A fitted model's guesses for materials that may not exist:

amorphous H42Ba28N30 at 2.086 g/cm³
functional: ML-r2SCAN+rVV10
remark: a learned potential made the glass
ΔEf: -0.9 eV/atom

amorphous Al45Te39Ag16
functional: ML-r2SCAN+rVV10
remark: a learned potential made the glass
ΔEf: -0.3 eV/atom

Zn0.42W0.32Si0.26O1.9 glass
functional: ML-r2SCAN+rVV10
remark: a learned potential made the glass
ΔEf: -2.2 eV/atom

Ge0.6Al0.4O1.8 glass
functional: ML-r2SCAN+rVV10
remark: a learned potential made the glass
ΔEf: -2.2 eV/atom

S0.88Ge0.09In0.03 glass
functional: ML-r2SCAN+rVV10
remark: a learned potential made the glass
ΔEf: 0.0 eV/atom

amorphous Ta82Mo18 oxide
functional: ML-r2SCAN+rVV10
remark: a learned potential made the glass
ΔEf: -2.9 eV/atom

non-crystalline Co0.58Li0.29Ti0.13
functional: ML-r2SCAN meta-GGA
remark: a learned potential made the glass
ΔEf: 0.1 eV/atom

Hf0.38Zr0.33La0.29O1.86 glass
functional: ML-r2SCAN+rVV10
remark: a learned potential made the glass
ΔEf: -3.7 eV/atom

Se0.76Ge0.15Sb0.09 glass
functional: ML-r2SCAN+rVV10
remark: a learned potential made the glass
ΔEf: -0.1 eV/atom

Zr0.86Mg0.14O1.86 glass
functional: ML-r2SCAN+rVV10
remark: a learned potential made the glass
ΔEf: -3.6 eV/atom

amorphous P72Ti11B17
functional: ML-r2SCAN meta-GGA
remark: a learned potential made the glass
ΔEf: -0.2 eV/atom

amorphous Hf0.53Y0.33Al0.14O1.765
functional: ML-r2SCAN+rVV10
remark: a learned potential made the glass
ΔEf: -3.7 eV/atom

SiNH glass (atomic ratio Si:N:H = 63:17:20, 2.098 g/cc)
functional: ML-r2SCAN+rVV10
remark: a learned potential made the glass
ΔEf: -0.1 eV/atom

Ta0.71Hf0.17Si0.12O2.35 glass
functional: ML-r2SCAN+rVV10
remark: a learned potential made the glass
ΔEf: -3.1 eV/atom

amorphous Sb75Ta17W8 oxide
functional: ML-r2SCAN+rVV10
remark: a learned potential made the glass
ΔEf: -1.8 eV/atom

C0.77Si0.19O0.04 glass (2.831 g/cc)
functional: ML-r2SCAN+rVV10
remark: a learned potential made the glass
ΔEf: 0.4 eV/atom

amorphous Hf52Mg29Si19 oxide
functional: ML-r2SCAN+rVV10
remark: a learned potential made the glass
ΔEf: -3.4 eV/atom

amorphous B51Ca25Ti15Al9 oxide
functional: ML-r2SCAN+rVV10
remark: a learned potential made the glass
ΔEf: -3.0 eV/atom

Te0.5Sb0.32Si0.12Ge0.06 glass
functional: ML-r2SCAN+rVV10
remark: a learned potential made the glass
ΔEf: 0.0 eV/atom

Al0.39Zr0.32Hf0.29O1.8 glass
functional: ML-r2SCAN+rVV10
remark: a learned potential made the glass
ΔEf: -3.5 eV/atom

amorphous Si64Te20Pd16 oxide
functional: ML-r2SCAN+rVV10
remark: a learned potential made the glass
ΔEf: -2.3 eV/atom

C0.56Mg0.25H0.19 glass (1.965 g/cc)
functional: ML-r2SCAN+rVV10
remark: a learned potential made the glass
ΔEf: 0.1 eV/atom

tellurium germanium zirconium oxynitride glass (Te0.74Ge0.16Zr0.1O0.839N0.774)
functional: ML-r2SCAN+rVV10
remark: a learned potential made the glass
ΔEf: -0.8 eV/atom

Te0.39Ge0.32Si0.29 glass
functional: ML-r2SCAN+rVV10
remark: a learned potential made the glass
ΔEf: 0.1 eV/atom

amorphous C84Si9H7 at 2.117 g/cm³
functional: ML-r2SCAN+rVV10
remark: a learned potential made the glass
ΔEf: 0.5 eV/atom

Si0.74Te0.2As0.06 glass
functional: ML-r2SCAN+rVV10
remark: a learned potential made the glass
ΔEf: 0.1 eV/atom

amorphous Mg51Ni49 oxide
functional: ML-r2SCAN+rVV10
remark: a learned potential made the glass
ΔEf: -2.2 eV/atom

Si3C4N3 glass (2.604 g/cc)
functional: ML-r2SCAN+rVV10
remark: a learned potential made the glass
ΔEf: -0.2 eV/atom

Hf0.72Al0.19Ta0.09O1.95 glass
functional: ML-r2SCAN+rVV10
remark: a learned potential made the glass
ΔEf: -3.6 eV/atom

Al0.42Hf0.41Ti0.17O1.79 glass
functional: ML-r2SCAN+rVV10
remark: a learned potential made the glass
ΔEf: -3.5 eV/atom

amorphous B43Ca25Si22Mg10 oxide
functional: ML-r2SCAN+rVV10
remark: a learned potential made the glass
ΔEf: -2.9 eV/atom

Bi0.68Ge0.32O1.66 glass
functional: ML-r2SCAN+rVV10
remark: a learned potential made the glass
ΔEf: -1.5 eV/atom